crystal & space group & system & functional & remark & result \\
\hline
Ba1 C2 Mn2 & I4/mmm & - & ML-r2SCAN meta-GGA & - & resistivity ρ at 300 K 44.2 μΩ·cm \\
NaTaO3/BiGaO3 heterojunction on a (001) Sr0.5Pb0.5Hf0.5Sn0.5O3 substrate & - & - & an ML model of a dielectric-dependent hybrid with spin–orbit coupling & this method failed a lab check & valence band step from the second layer to the first layer -0.74 eV \\
Sm2Th2UO10 & Pmmn & - & ML-HSEsol & 4f levels left out & predicted band-gap energy 3.22 eV \\
BeBi2V2O9 & Cmc21 & (511) surface & ML-r²SCAN+rVV10 & - & E_surf 0.83 J m⁻² \\
Ta1 W2 & Fmmm & - & ML-r2SCAN meta-GGA & - & shear modulus G 114 GPa \\
Zr3In on AlGaSb2(110) & - & - & ML-r2SCAN meta-GGA & - & interfacial energy 0.11 J m⁻² \\
Zr(SeO3)2 & Pa-3 & (100) surface, from the bulk band edges & ML-r2SCAN meta-GGA & - & ionization energy 8.00 eV \\
Al (001) in contact with lithium niobate-structured LiNbO3 (11−20) & - & - & ML-r²SCAN+rVV10 with HSE06 band edges & - & E_c − E_F at the interface 0.53 eV \\
CsHgF3 (100) (Pm-3m)/Sb2Te3 (0001) (R-3m) junction & - & - & ML-r²SCAN+rVV10 with HSE06 band edges & - & valence band step from the substrate to the film -1.34 eV \\
Mo3Si–AlN (10-10) interface & - & - & ML-r²SCAN with HSE06 band edges & this method failed a lab check & E_c − E_F at the interface 2.57 eV \\
In0.4375Ga0.5625As0.75P0.25/Al0.0625Ga0.9375Sb on ZnTe(001) & - & - & ML-HSE06 with spin–orbit coupling & this method failed a lab check & valence band step from the second layer to the first layer -0.48 eV \\
CuC5Se2N2H3Br & Pmc2_1 & - & ML-r²SCAN+rVV10 & - & plasma frequency 1.34 eV \\
zircon-type praseodymium orthovanadate & - & oxygen vacancy & ML-DD-RSH-CAM & further charges may be stable; 4f levels left out & (0/+) CTL above the VBM 4.62 eV \\
Fr1 Mn1 Na1 Se2 & I-4m2 & - & ML-r²SCAN+rVV10 & - & predicted band-gap energy 2.25 eV \\
BaGd2Al2O7 & I4/mmm & La on Ba's site, in the growth that favours it most & ML-r²SCAN with HSE06 band edges & further charges may be stable & energy of defect formation with the Fermi level at the gap centre -1.38 eV \\
Pd3Sb7 & Im-3m & - & ML-r2SCAN meta-GGA & - & average linear thermal expansion coefficient at 300 K 13.0 ppm/K \\
ordered LiCa2I0.25Cl0.75O2 & Pmc2_1 & - & ML-r2SCAN meta-GGA & - & m_e* 0.67 m₀ \\
ZnSe/ZnSe0.5Te0.5 heterojunction on a (001) GaAs substrate & - & - & ML-HSE06 with spin–orbit coupling & this method failed a lab check & valence band step from the second layer to the first layer -0.77 eV \\
Hf4 Mg1 Rh1 & I4/mcm & - & ML-r2SCAN meta-GGA & - & predicted band-gap energy 0.00 eV \\
Au2 Ga2 Zn1 & P6_3/mmc & (10-13) face & ML-r2SCAN meta-GGA & - & E_vac − E_F 4.36 eV \\
SrAl2Si2 & P-3m1 & - & ML-r2SCAN meta-GGA & without LO-TO splitting & highest Γ-point phonon frequency 362 cm^-1 \\
amorphous Sb17Si22S61 & - & - & ML-r²SCAN+rVV10 & a learned potential made the glass & density 2.70 g/cc \\
Ru4 Si1 Ta2 Zn1 & P4/mmm & - & ML-r²SCAN+rVV10 & - & plasma frequency 1.81 eV \\
film of Ru (0001) (P6_3/mmc) on TlBr (110) (Pm-3m) & - & - & ML-r²SCAN+rVV10 with HSE06 band edges & this method failed a lab check & E_c − E_F at the interface -0.03 eV \\